Estimates, from a fitted model

# ML-estimated refractive index; ML-estimated bulk modulus [gigapascals]; ML-estimated bandgap [electronvolts]
NaCdH4Cl3O2: 1.60 20.7 5.3
Sr3GeSe5: 2.40 37.1 2.2
Ba2MgP2(H2S5)2: 2.08 27.9 3.8
Sc0.91Fe1.09TiO5 (Cmcm, orthorhombic): 2.25 159 2.2
Sn4Te5Zn: 3.75 37.3 0.37
Sn0.8Sr0.2Se (Fm-3m): 4.45 49.3 0.66
NH4CdI3: 1.97 12.4 3.2
Ba3MoO6: 2.09 92 3.0
Zn3Zr2H4O9 (P31m, trigonal): 1.88 104 4.5
K2Si3Pd3I2Br18: 2.04 10.6 1.9
CsCaP: 2.50 25.0 1.9
Rb2Co2W3O12: 1.87 43.2 2.7
Ba5Al2Er2IrClO13: 1.98 108 1.5
KLiYb2F8: 1.42 63 5.6
Ca2Cr3O12Rb2 (P213, cubic): 1.81 32.5 2.4
Gd2P3Cl5O10: 1.66 39.6 5.7